These calculated values have been blurred a little, so none is exact.

The approximate HSE06+SOC number for the valence band lineup (In0.75Al0.25P measured from In0.9375Ga0.0625P) of the junction between In0.75Al0.25P and In0.9375Ga0.0625P, coherently strained to (001)-oriented GaAs0.625Sb0.375 is about -0.3 eV.
Next is the junction between In0.5Ga0.5As and In0.5Al0.5As, coherently strained to (110)-oriented InP, where approximate HSE06+SOC puts the valence band lineup (In0.5Ga0.5As measured from In0.5Al0.5As) at 0.28 eV.
Result for the junction between In0.125Ga0.875P and GaAs0.3125P0.6875, coherently strained to (001)-oriented GaAs0.3125P0.6875, approximate HSE06+SOC level, valence band lineup (In0.125Ga0.875P measured from GaAs0.3125P0.6875): about -0.30 eV.
If you need the valence band lineup (CdS0.9375Se0.0625 measured from Cd0.5625Mg0.4375S) for the junction between CdS0.9375Se0.0625 and Cd0.5625Mg0.4375S, coherently strained to (001)-oriented CdS0.9375Se0.0625, approximate HSE06+SOC gives 0.29 eV.
Estimated valence band lineup (Cd0.75Mg0.25S0.5625Te0.4375 measured from Hg0.6875Cd0.3125S0.5625Se0.4375) for the junction between Cd0.75Mg0.25S0.5625Te0.4375 and Hg0.6875Cd0.3125S0.5625Se0.4375, coherently strained to (001)-oriented CdS0.5625Se0.4375 (approximate HSE06+SOC): about 0.17 eV.
The value we adopt for the approximate HSE06+SOC valence band lineup (Zn0.8125Mg0.1875Se0.0625Te0.9375 measured from Hg0.4375Zn0.5625Se0.125Te0.875) of the junction between Zn0.8125Mg0.1875Se0.0625Te0.9375 and Hg0.4375Zn0.5625Se0.125Te0.875, coherently strained to (001)-oriented ZnTe is about -0.36 eV.
The short answer is that the approximate HSE06+SOC valence band lineup (In0.9375Al0.0625As measured from In0.125Al0.875Sb) for In0.9375Al0.0625As/In0.125Al0.875Sb on InAs(001) is about -0.3 eV.
In the approximate HSE06+SOC description of CdS0.25Te0.75/MgS0.125Te0.875 on Cd0.5Mg0.5Te(110), the valence band lineup (CdS0.25Te0.75 measured from MgS0.125Te0.875) is about 0.5 eV.
This section concerns the junction between GaAs and In0.25Ga0.75As0.4375P0.5625, coherently strained to (001)-oriented GaAs, whose valence band lineup (GaAs measured from In0.25Ga0.75As0.4375P0.5625) in approximate HSE06+SOC is about 0.33 eV.
Approximate HSE06+SOC | the junction between In0.5625Al0.4375As and AlAs0.3125Sb0.6875, coherently strained to (001)-oriented InP | valence band lineup (In0.5625Al0.4375As measured from AlAs0.3125Sb0.6875) | about -0.50 eV
If approximate dielectric-dependent hybrid+SOC is used for the junction between PbHfO3 and BaHf0.5Sn0.5O3, coherently strained to (001)-oriented LaInO3, the resulting valence band lineup (PbHfO3 measured from BaHf0.5Sn0.5O3) is about 1.29 eV.
The entry for the junction between Hg0.3125Zn0.6875S0.1875Se0.8125 and Zn0.375Cd0.625S, coherently strained to (001)-oriented GaAs records the approximate HSE06+SOC valence band lineup (Hg0.3125Zn0.6875S0.1875Se0.8125 measured from Zn0.375Cd0.625S) as about 0.8 eV.
Question: For the junction between AlAs0.0625Sb0.9375 and GaAs0.3125Sb0.6875, coherently strained to (001)-oriented InAs, what is the valence band lineup (AlAs0.0625Sb0.9375 measured from GaAs0.3125Sb0.6875) in approximate HSE06+SOC? Answer: about -0.43 eV.
Note on AlSb/InAs0.9375Sb0.0625 on GaSb(001): valence band lineup (AlSb measured from InAs0.9375Sb0.0625) with approximate HSE06+SOC is 0.25 eV.
Applied to the junction between GaN and In0.125Al0.375Ga0.5N, coherently strained to (10−10)-oriented GaN (remark: this method failed a lab check: barrier for holes), approximate HSE06+SOC gives the valence band lineup (GaN measured from In0.125Al0.375Ga0.5N) as about -0.19 eV.
If you need the valence band lineup (In0.25Ga0.75As measured from InAs0.3125P0.6875) for the junction between In0.25Ga0.75As and InAs0.3125P0.6875, coherently strained to (110)-oriented InP, approximate HSE06+SOC gives 0.31 eV.
Approximate HSE06+SOC puts the valence band lineup (GaSb measured from In0.625Al0.375As0.5Sb0.5) for the junction between GaSb and In0.625Al0.375As0.5Sb0.5, coherently strained to (001)-oriented InAs at about 0.4 eV.
